README: all listed values are machine-learned estimates of what the stated method would give and should not be cited as calculations or measurements. Some random noise has been added.

With exchange and correlation described by surrogate HSE, the binding energy for neutral defects (positive means attraction) for a pair made of a carbon atom occupying a fluorine lattice site and a strontium atom occupying a calcium lattice site in fluorite CaF2 is 0.08 eV.
With the surrogate HSE functional, the binding energy of the complex (isolated defects minus complex) for neutral defects for an interstitial Ag atom adjacent to an interstitial Al atom in 3C-gallium monophosphide works out to 0.58 eV.
Modelling a pair made of Pt at an interstitial site and substitutional F on the N site in hexagonal boron nitride with surrogate HSE, one finds that the binding energy (positive if they attract) (between neutral defects) is about 5.47 eV.
The value we adopt for the surrogate HSE pair binding energy (positive if bound) for neutral defects of Br on O's site next to interstitial Mo in alpha-quartz GeO2 (P3121) is -0.8 eV.
Applied to a Nb interstitial complexed with a vanadium interstitial in α-quartz germanium dioxide (P3_121), surrogate HSE gives the association energy for neutral pair from neutral constituents (positive = bound) as 0.8 eV.
The entry for the sodium-sulfur pair (Na(i)–S(O)) in α-quartz GeO2 (#152) records the surrogate HSE association energy for neutral pair from neutral constituents (positive = bound) as -0.04 eV.
If surrogate HSE is used for the (Co_Ga + Ni_i) complex in beta-Ga2O3, the resulting complex binding energy (isolated defects minus complex) for neutral pair from neutral constituents is 0.2 eV.
Turning to a C_{As}-Co_{i} pair in CuAu-I ordered InGaAs2 (an ordered alloy), the surrogate HSE binding energy (neutral pair from neutral constituents, energy released on pairing) amounts to 1.4 eV.
Surrogate HSE predicts the binding energy of the complex for neutral pair from neutral constituents (isolated defects minus complex) for a nearest-neighbor Cuᵢ–Moᵢ pair in C (carbon) (Fd3̄m) to be 3.32 eV.
The surrogate HSE number for the binding energy of the complex (> 0 is attractive) for neutral defects of the sulfur–nickel complex (S_{O}–Niᵢ) in hexagonal lanthanum oxide is 0.3 eV.
Here the binding energy (positive if they attract) (between neutral defects) for a nearest-neighbor Zn_i–Cr_i pair in ZB InP is given by surrogate HSE as 0.61 eV.
Surrogate HSE puts the binding energy for neutral pair from neutral constituents (positive if bound) for Ti_i-Ag_Sn in tetragonal SnO at 2.3 eV.
The binding energy E_b (neutral defects, positive means attraction) obtained with surrogate HSE for the molybdenum-oxygen pair (MoB–ON) in hexagonal boron nitride is 1.6 eV.
Modelling the H_N-B_i complex in cubic BN (boron nitride) (F-43m, no. 216) with surrogate HSE, one finds that the binding energy of the complex for neutral defects (isolated defects minus complex) is about 5.4 eV.
For Te on the S sublattice paired with one Br atom in place of a host S atom at nearest-neighbour distance in WS2 monolayer, we find the surrogate HSE binding energy (energy released when two neutral defects form a neutral pair) to be about 0.3 eV.
Based on surrogate HSE, the E_bind for neutral defects (> 0 is attractive) for zirconium on a lattice site adjacent to ruthenium on a lattice site (Zr_C–Ru_C) in diamond (C) is estimated at 0.8 eV.
